Estimated by a model fitted to DFT

Calculations on a complex of Ge at a Hf site and a Na interstitial in zircon-type HfSiO4 with ML-predicted HSE06 yield a charge-neutral pair binding energy of 2.74 eV.

Calculations on an interstitial Cu atom next to Be at a site normally held by Hf in monoclinic HfO2 with ML-HSE06 yield an association energy for Be_Hf(-2) + Cu_i(-1) → Be_Hf–Cu_i(-3) of 0.76 eV.

Calculations on a Be_Si substitution paired with the Si vacancy in diamond cubic Si (space group Fd-3m) with ML-estimated HSE06 yield a binding energy when E_F lies at the valence band's top of 2.15 eV.

Calculations on an iron atom at an interstitial site beside aluminum in place of one magnesium atom in rock-salt MgO with surrogate HSE06 yield a E_B (neutral) of 0.39 eV.